a-SiO2-B2O3-HfO2-P2O5 (molar ratio 82.4:7.7:7.7:2.2)
functional: ML-r2SCAN+rVV10
remark: a learned potential made the glass
Young's modulus: 59 GPa